Approximate values from a learned model for possibly hypothetical materials (not simulated directly):

## interface of AlAs with In0.5Al0.5As0.0625P0.9375, pseudomorphic on GaAs(001)
ML-HSE06 + SOC results
remark: this method failed a lab check
electron barrier from the first layer into the second: 0.03 eV

## BaO2 [I4/mmm], La-for-Ba substitution (La_{Ba})
an ML model of the study of a defect (r2SCAN, against HSE06's band edges, with one trapped carrier's self-interaction removed) results
remark: further charges may be stable
defect's formation energy in mid-gap, under the growth that favours it: 0.02 eV

## a-B21.7Zr15.6Sr6.1O30N26.6
ML-r²SCAN results
remark: a learned potential made the glass
static dielectric constant: 14.2

## TiW2Si6 [C222]
ML-r²SCAN results
predicted band gap: 0.00 eV

## interface of Ba0.5Ca0.5Hf0.25Sn0.75O3 with CaSnO3, pseudomorphic on CaHfO3(001)
an ML model of a dielectric-dependent hybrid + SOC results
remark: this method failed a lab check
hole barrier from the first layer into the second: 0.07 eV

## amorphous Sn44As9Se13Te34
ML-r²SCAN results
remark: a learned potential made the glass
static dielectric constant: 38.7

## TaMg2Te2 homobilayer
ML-r2SCAN+rVV10 results
remark: this method failed a lab check
work of separation: 0.328 J/m²

## Ca4P2O [C2/c], (110) surface
ML-r²SCAN results
ionization energy: 2.76 eV

## NiS2(010) surface [Pnnm], from the bulk band edges
ML-r²SCAN results
ionization energy: 5.30 eV

## TlPb4Se5 [I4/mmm]
ML-r²SCAN results
shear modulus: 21.9 GPa

## Ca3Zr4Cd7(001) surface [C2/m]
ML-r²SCAN results
surface energy: 0.88 J/m2

## Ga(010) on LaAlO3(11−20) (rhombohedral perovskite structure)
ML-r2SCAN+rVV10 with HSE06 band edges results
electron barrier: 1.45 eV

## RuAl(110) on an Al-terminated 312 MAX-structured Ti3AlC2(0001) substrate
ML-r2SCAN+rVV10 results
remark: this method failed a lab check
work of separation: 3.97 J/m²

## LiBa2Be(B2O5)(BO3) [P21/c], at 300 K
ML-r²SCAN results
isotopically pure lattice thermal conductivity: 1.38 W/(m K)

## PbCdTeO6 [P-31c], temperature: 300
ML-r²SCAN results
mean lattice thermal conductivity with one isotope of each element at 300 K by the Boltzmann equation in r2SCAN: 5.7 W/(m K)

## TaNb2Si3Ni5Ru4(001) surface [P4/mmm]
ML-r²SCAN results
surface energy: 2.46 J/m2